Surrogate-model predictions for possibly hypothetical materials

Calculations on a-Si–C (65 at.% Si and 35 at.% C, 2.547 g/cm3) with ML-r2SCAN+rVV10 (remark: a learned potential made the glass) yield an E-modulus of 188 GPa.
With ML-r2SCAN, we obtain for Sc2In4Co4Si9Ge2 (No. 166) a G of 66 GPa.
With ML-r2SCAN+rVV10, we obtain for a-Zr0.79Zn0.13Ta0.08O1.91 (remark: a learned potential made the glass) an energy of formation of -3.43 eV per atom.
Calculations on a (110)-oriented HfRu2Se6 surface (No. 31) (from the bulk band edges) with ML-r2SCAN+rVV10 yield an ionization energy of 5.24 eV.
Calculations on an a-HfO2 gate dielectric on Ge7Sn with ML-r2SCAN with hybrid band edges (remark: a learned potential made the glass; this method failed a lab check) yield a conduction band offset (CBO, the insulator relative to the semiconductor) of 3.08 eV.
Calculations on O vacancy in BaSi4O9 (P321) with ML-r2SCAN with HSE06 band edges (remark: further charges may be stable) yield an acceptor ionization energy (0/-1) of 5.94 eV.
Calculations on Ti and V on each other's sites in Ti2V2Si3 (C2/m) (charge: 0) with ML-r2SCAN yield an antisite pair formation energy (nearby sites) of 0.33 eV.
With ML-r2SCAN, we obtain for Y2LaZn4Al3 (No. 115) a plasma energy ħω_p of 3.62 eV.
Calculations on HfMg4Sc2Zn22Ni2 (No. 63) with ML-r2SCAN yield a bulk modulus B_0 of 92 GPa.
Calculations on CsAg2PS4 (No. 23) with ML-r2SCAN+rVV10 yield a G of 11.0 GPa.
Calculations on a (010)-oriented Ga2SiS5 surface (No. 20) with ML-r2SCAN+rVV10 yield an ionization energy of 6.44 eV.
With ML-HSE06, we obtain for Sr(OH)Cl·2H2O (No. 129) an electronic dielectric constant of 2.49.
Calculations on Al with Au in solid solution (900 K) with ML-r2SCAN yield an intergranular segregation free energy of -0.43 eV.
With ML-DD-r2SCANH with spin-orbit coupling, we obtain for CdGaSbS (No. 160) a predicted E_g of 0.89 eV.
Calculations on ordered Hg0.2Cd0.8S (No. 119) with ML-DD-RSH-CAM with spin-orbit coupling yield a predicted E_g of 2.14 eV.
With ML-r2SCAN, we obtain for a-La0.53Si0.36Mg0.11O1.625 (remark: a learned potential made the glass) a predicted bandgap energy with band tails included of 4.40 eV.